Values estimated by a neural network for materials that may not exist (not first-principles results).

ML-DFT (r2SCAN) run on Cu2MoO3 in Cm finished: predicted band gap Eg = 0.00 eV
ML-DFT (r2SCAN) run on a-Ga0.1As0.36Te0.54 (remark: a learned potential made the glass) finished: εs = 22.9
ML-DFT (r2SCAN) run on Co2Si3Te3 in R-3 finished: isotopically pure average lattice thermal conductivity at 300 K (r2SCAN, BTE) = 10.9 W/m·K
an ML model of the study of a defect (r2SCAN, against HSE06's band edges) run on Na3TcN3 in P21/c, H_i (remark: further charges may be stable) finished: defect formation energy (DFE) with EF at the center of the band gap, under defect-favoring growth conditions = 1.09 eV